# Estimates from a network trained on simulations for real and hypothetical materials (not simulated directly)

When cubic KNiF₃(110) deposited on cubic NaH(100) is calculated with ML-r²SCAN+rVV10 with HSE06 band edges, the valence offset (film less substrate) is -3.15 eV.
When Fm-3m Na2O(111) on Ima2 Sr2In2O5(100) is calculated with ML-r²SCAN+rVV10 with HSE06 band edges, the valence offset (film less substrate) is -0.67 eV.
When Pnnm RuAs2(010) on P-3m1 Ge2Sb2Te5(0001) is calculated with ML-r²SCAN+rVV10 with HSE06 band edges, the valence offset (film less substrate) is -0.74 eV.
We ran ML-r²SCAN+rVV10 with HSE06 band edges on Pnma SrTa2O6(001) on Fd-3m CoCr2O4(110) and found that its valence offset (film less substrate) is -1.86 eV.
We ran ML-r²SCAN+rVV10 with HSE06 band edges on rhombohedral MnTiO₃(10-14) deposited on tetragonal Ba₂HfS₄(001) and found that its valence offset (film less substrate) is -0.47 eV.
When tetragonal BaCu₂O₂(001) deposited on cubic AlP(110) is calculated with ML-r²SCAN+rVV10 with HSE06 band edges, the valence offset (film less substrate) is 0.32 eV.
When cubic C(100) deposited on cubic AlP(110) is calculated with ML-r²SCAN+rVV10 with HSE06 band edges, the valence offset (film less substrate) is 0.73 eV.
When orthorhombic SrGd₂O₄(001) deposited on cubic BaZrO₃(100) is calculated with ML-r²SCAN+rVV10 with HSE06 band edges (remark: 4f levels left out), the valence offset (film less substrate) is 0.30 eV.
When Pm-3m SrTiO3(100) on F-43m GaP(100) is calculated with ML-r²SCAN+rVV10 with HSE06 band edges, the valence offset (film less substrate) is -2.06 eV.
We ran ML-r²SCAN+rVV10 with HSE06 band edges on tetragonal Sr₄P₂O(001) deposited on trigonal CaMg₂As₂(0001) and found that its valence offset (film less substrate) is -0.41 eV.
When rhombohedral CaSnO₃(01-12) deposited on orthorhombic BaCu₄S₃(011) is calculated with ML-r²SCAN+rVV10 with HSE06 band edges, the valence offset (film less substrate) is -3.02 eV.
We ran ML-r²SCAN+rVV10 with HSE06 band edges on hexagonal Li₃As(0001) deposited on hexagonal WSe₂(0001) and found that its valence offset (film less substrate) is 1.04 eV.
When orthorhombic SrCaGe(100) deposited on hexagonal BeO(10-10) is calculated with ML-r²SCAN+rVV10 with HSE06 band edges, the valence offset (film less substrate) is 5.87 eV.
We ran ML-r²SCAN+rVV10 with HSE06 band edges on cubic GaAs(100) deposited on tetragonal LaSF(001) and found that its valence offset (film less substrate) is 2.39 eV.
We ran ML-r²SCAN+rVV10 with HSE06 band edges on orthorhombic Ca₂SnO₄(010) deposited on cubic C(110) and found that its valence offset (film less substrate) is -1.63 eV.
When F-43m BP(100) on Pbca ZnAs(100) is calculated with ML-r²SCAN+rVV10 with HSE06 band edges, the valence offset (film less substrate) is -0.43 eV.
When SiO₂(001) [I-42d] deposited on SiC(100) [F-43m] is calculated with ML-r²SCAN+rVV10 with HSE06 band edges, the valence offset (film less substrate) is -3.35 eV.
We ran ML-r²SCAN+rVV10 with HSE06 band edges on orthorhombic NaMgF₃(101) deposited on orthorhombic Ta₃N₅(110) and found that its valence offset (film less substrate) is -4.59 eV.
When Fm-3m KCl(100) on Ia-3 AgSbF6(110) is calculated with ML-r²SCAN+rVV10 with HSE06 band edges, the valence offset (film less substrate) is 0.38 eV.
We ran ML-r²SCAN+rVV10 with HSE06 band edges on hexagonal Na₃P(0001) deposited on tetragonal SnO₂(101), coincidence cell 2 and found that its valence offset (film less substrate) is 2.82 eV.
We ran ML-r²SCAN+rVV10 with HSE06 band edges on hexagonal CdS(10-10) deposited on trigonal MgBr₂(0001) and found that its valence offset (film less substrate) is 1.53 eV.
We ran ML-r²SCAN+rVV10 with HSE06 band edges on orthorhombic AlInN₂(110) [wurtzite (10-10)] deposited on monoclinic Ca₃V₂O₈(201) and found that its valence offset (film less substrate) is 2.22 eV.
We ran ML-r²SCAN+rVV10 with HSE06 band edges on orthorhombic SrSnO₃(001) deposited on cubic IrP₃(100) and found that its valence offset (film less substrate) is -3.74 eV.
We ran ML-r²SCAN+rVV10 with HSE06 band edges on F-43m BAs(110) on F-43m AlSb(110) and found that its valence offset (film less substrate) is 0.29 eV.